Sc<sub>2</sub>AgAu<sub>2</sub> [P4/mbm, no. 127], Au and Sc on each other's sites, charge: 0
functional: ML-r²SCAN
ΔE for site exchange of a nearby atom pair: 1.86 eV

Tb<sub>3</sub>Zn<sub>11</sub> [Immm, no. 71], Zn and Tb on each other's sites, charge: 0
functional: ML-r²SCAN
ΔE for site exchange of a nearby atom pair: 2.02 eV

Hf6Pd7Au16 [Fm-3m], Au and Pd on each other's sites, charge: 0
functional: ML-r²SCAN
ΔE for site exchange of a nearby atom pair: 0.07 eV

Ba<sub>2</sub>Zn<sub>4</sub>SiSnP<sub>7</sub> [Pc, no. 7], Si and Sn on each other's sites, charge: 0
functional: ML-r²SCAN
ΔE for site exchange of a nearby atom pair: 0.05 eV

CuNi<sub>4</sub>O<sub>5</sub> [P-1, no. 2], Cu and Ni on each other's sites, charge: 0
functional: ML-r2SCAN+U
ΔE for site exchange of a nearby atom pair: 0.32 eV

LaGaSn [Pnma, no. 62], Ga and Sn on each other's sites, charge: 0
functional: ML-r²SCAN
ΔE for site exchange of a nearby atom pair: 0.38 eV

CuTa [P63/mmc], Cu and Ta on each other's sites, charge: 0
functional: ML-r²SCAN
ΔE for site exchange of a nearby atom pair: 1.72 eV

TiNb4S8 [P63/mmc], Ti and Nb on each other's sites, charge: 0
functional: ML-r²SCAN
ΔE for site exchange of a nearby atom pair: 0.74 eV